Approximate values from a learned model (not calculations):

Calculations on Mn3TePbO9 [P21] with ML-r2SCAN+U yield a longitudinal sound velocity of 5.60 km/s.
With ML-r2SCAN, we obtain for NbMnMg intermetallic [Pnma] a longitudinal sound velocity of 5.36 km/s.
With ML-r2SCAN, we obtain for ZnPdAg2 intermetallic [Cmcm] a longitudinal sound velocity of 4.08 km/s.
Calculations on Ta2TiRh intermetallic [Ama2] with ML-r2SCAN yield a longitudinal sound velocity of 5.11 km/s.
Calculations on Ca3LaGa3Ni3 intermetallic [Cmcm] with ML-r2SCAN yield a longitudinal sound velocity of 4.20 km/s.
Calculations on indium potassium telluride (InKTe) [P4/nmm] with ML-r2SCAN yield a longitudinal sound velocity of 2.59 km/s.
With ML-r2SCAN+rVV10, we obtain for FrTlS [Pnma] a longitudinal sound velocity of 2.07 km/s.
With ML-r2SCAN, we obtain for Na2BZn4In3 [P-4m2] a longitudinal sound velocity of 3.63 km/s.
Calculations on BaCa2Al2Sn2 [Immm] with ML-r2SCAN yield a longitudinal sound velocity of 4.55 km/s.
With ML-r2SCAN, we obtain for V3Ge [P42/n] a longitudinal sound velocity of 6.27 km/s.
With ML-r2SCAN, we obtain for Y3Tl5Cu3Ir intermetallic [P3m1] a longitudinal sound velocity of 3.32 km/s.
Calculations on LaFe2Ir3 intermetallic [Cmcm] with ML-r2SCAN yield a longitudinal sound velocity of 4.45 km/s.
Calculations on gadolinium chromium oxide (Gd2CrO6) [I-42m] with ML-r2SCAN yield a longitudinal sound velocity of 5.11 km/s.
Calculations on Y2Mg3ScZn6Te6 [C2/m] with ML-r2SCAN yield a longitudinal sound velocity of 3.89 km/s.
With ML-r2SCAN, we obtain for Ca2Rh intermetallic [Fm-3m] a longitudinal sound velocity of 4.11 km/s.
Calculations on Cu3Fe2S6O18 [P21/c] with ML-r2SCAN+U yield a longitudinal sound velocity of 5.06 km/s.
Calculations on BaSiTeO6 [P-1] with ML-r2SCAN yield a longitudinal sound velocity of 5.71 km/s.
Calculations on Li14P2O3N6 [P-3] with ML-r2SCAN yield a longitudinal sound velocity of 9.23 km/s.
Calculations on rhodium thallium sulfide (RhTlS) [Pca21] with ML-r2SCAN yield a longitudinal sound velocity of 3.35 km/s.
With ML-r2SCAN, we obtain for Y2Ni17 intermetallic [P21] a longitudinal sound velocity of 5.76 km/s.
Calculations on Ca2ZnIn3 intermetallic [Cm] with ML-r2SCAN yield a longitudinal sound velocity of 4.03 km/s.
Calculations on IrMnAsO6 [P-31c] with ML-r2SCAN+U yield a longitudinal sound velocity of 5.54 km/s.
With ML-r2SCAN+rVV10, we obtain for chromium indium titanium telluride (CrInTiTe3) [P21/m] a longitudinal sound velocity of 2.99 km/s.
With ML-r2SCAN, we obtain for PdCuAg [Cmcm] a longitudinal sound velocity of 4.30 km/s.